Machine-learning estimates, not calculations

Task: estimate the ML-predicted r2SCAN+rVV10 result for magnesium telluride (10-10)/Mg4Nb2O9(0001).
Answer: W_sep 0.88 J/m²

Task: estimate the ML-predicted r2SCAN+rVV10 result for Hf3AlN(001)/lutetium phosphate (110) (remark: this method failed a lab check: work of separation).
Answer: W_sep 1.13 J/m²

Task: estimate the ML-predicted r2SCAN+rVV10 result for platinum silicide (011)/CoPt(100).
Answer: W_sep 3.43 J/m²

Task: estimate the ML-predicted r2SCAN+rVV10 result for Fd-3m C(100) on F-43m GaP(110).
Answer: W_sep 3.56 J/m²

Q: What does ML-predicted r2SCAN+rVV10 give for niobium(100)/nickel monosilicide (001)?
A: The W_sep is 4.68 J/m².

Q: What does ML-predicted r2SCAN+rVV10 give for lithium(110)/Ba5Nb4O15(0001) (remark: this method failed a lab check: work of separation)?
A: The W_sep is 1.46 J/m².

Q: What does ML-predicted r2SCAN+rVV10 give for Pm-3m YbHg(110) on Ima2 Ca2Al2O5(010) (remark: this method failed a lab check: work of separation)?
A: The W_sep is 1.81 J/m².

Task: estimate the ML-predicted r2SCAN+rVV10 result for a zirconium(0001)/Mo-terminated molybdenum diboride (0001) stack (remark: this method has passed no lab check, and failed one on pairs that react).
Answer: W_sep 4.15 J/m²

Q: What does ML-predicted r2SCAN+rVV10 give for P63/m Si3N4(11-20) on P21/c Bi2O3(010)?
A: The W_sep is 1.5 J/m².

Q: What does ML-predicted r2SCAN+rVV10 give for an aluminum(001)/aluminum nitride (11−20) stack (remark: this method failed its lab check)?
A: The W_sep is 1.98 J/m².

Task: estimate the ML-predicted r2SCAN+rVV10 result for dihafnium sulfide (0001)/copper indium oxide (01-12) (remark: this method failed a lab check: work of separation).
Answer: W_sep 4.21 J/m²

Q: What does ML-predicted r2SCAN+rVV10 give for aluminum carbide (0001)/tetragonal germanium dioxide (101)?
A: The W_sep is 1.13 J/m².